Note: every value here is a machine-learned estimate of the named method's result; none was calculated or measured. Some random noise has been added.

What does ML-predicted r2SCAN give for the segregation energy (final minus initial energy as the dopant leaves the semiconductor interior for the best interface site) of interstitial S located at the SiGe(110)/YGa6 (relaxed from COD 1523759) boundary (remark: an idealized interface)? -3.84 eV.
For a system consisting of W(110) on ZrC(110) (rock salt structure) with F at 0.56 monolayer coverage where the two meet (remark: this method has passed no lab check, and failed one on pairs that react), the ML-predicted r2SCAN+rVV10 relaxed work of separation (cost per unit area of detaching the film, with the impurity on the more favourable face) is about 0.59 J/m².
Using ML-predicted HSE06, we find that the binding energy of the added interstitial for the Co interstitial held at a dopant-vacancy complex of composition In2V in Si (Fd-3m) (remark: all defects neutral) is 2.1 eV.
The short answer is that the ML-predicted r2SCAN best-site segregation energy (interface minus semiconductor interior) for the Ni (fcc)/SiGe(110) interface with interstitial Hf (remark: an idealized interface) is -3.48 eV.
ML-predicted r2SCAN+rVV10 puts the relaxed interfacial work of separation for the Cu(001)/Sb2O3(100) (valentinite structure) boundary decorated with 1/4 ML of Cl (remark: this method failed a lab check: a work of adhesion's change between two substrates) at about 0.35 J/m2.
Entry for the Tl(0001)/polar orthorhombic hafnia-type HfO2(210) boundary decorated with a sheet density of 6.1e14 H atoms per cm² (remark: not checked against measurements): ML-predicted r2SCAN relaxed work of separation (cost per unit area of detaching the film, with the impurity on the more favourable face) = 0.1 J/m2.
The ML-predicted r2SCAN result for the dopant segregation energy (positive if the dopant prefers the semiconductor interior to every interface site) of one Zn atom in an interstitial position at the junction of YIn3 (relaxed from COD 1539399) and Si(001) (remark: an idealized interface) is about -1.7 eV.
We consider Rh(111) on TiN(001) (rock salt structure) with 1.3e15 atoms/cm² of S between them (remark: this method has passed no lab check, and failed one on pairs that react), for which the ML-predicted r2SCAN+rVV10 film-substrate work of separation (including relaxation, with the impurity remaining on the surface where it is more stable) is about 1.2 J/m2.
For the interface segregation energy for one Al atom in an interstitial position at the boundary between Si(001) and a film of Re2P (remark: an idealized interface), the ML-predicted r2SCAN value is about -2.7 eV.
Result for tetragonal zirconia-type ZrO2(001) coated with Y(0001), with 1.1e15 atoms/cm² of H at the boundary (remark: not checked against measurements), ML-predicted r2SCAN level, impurity-modified work of separation: about 1.9 J/m2.
Question: For Ru substituting for In and an extra N atom between lattice sites on neighbouring sites in In2O3, what is the pair binding energy (neutral charge states, negative if unbound) in ML-predicted HSE06? Answer: about 1.9 eV.
